Machine-learning estimates, not calculations

cubic Sc2O3 [Ia-3], interstitial carbon atom paired with substitutional sodium on the scandium site; estimated HSE06 hybrid DFT (remark: shallow levels aren't counted); (-2/-3) level relative to the valence band maximum: 4.71 eV
c-BN, P_B-P_B complex; estimated HSE06 hybrid DFT (remark: shallow levels aren't counted); (+2/0) level relative to the valence band maximum: 4.17 eV
wurtzite GaN [P63mc], interstitial N next to interstitial O; surrogate HSE06 hybrid DFT (remark: shallow levels aren't counted); (-1/-2) level relative to the valence band maximum: 3.18 eV
alpha-quartz SiO2 [P3221], P on O's site next to interstitial Cu; ML-predicted HSE06 hybrid DFT (remark: shallow levels aren't counted); (+1/0) level relative to the valence band maximum: 3.2 eV
2H-MoS2 [P6_3/mmc, No. 194], La_Mo-Zr_Mo complex; estimated HSE06 hybrid DFT (remark: shallow levels aren't counted); acceptor ionization energy (0/-1): 0.11 eV
ordered Hf0.5Zr0.5O2 [Pc, No. 7], Li_Zr-N_O complex, an ordered alloy; ML-estimated HSE06 hybrid DFT (remark: shallow levels aren't counted); (+1/0) level relative to the valence band maximum: 2.32 eV
hexagonal La2O3, Cl_O-Te_O complex; surrogate HSE06 hybrid DFT (remark: shallow levels aren't counted); (+7/+5) level relative to the valence band maximum: 0.67 eV
cubic diamond (C), Va_C-Cl_i complex; ML-HSE06 hybrid DFT (remark: shallow levels aren't counted); acceptor ionization energy (0/-1): 2.89 eV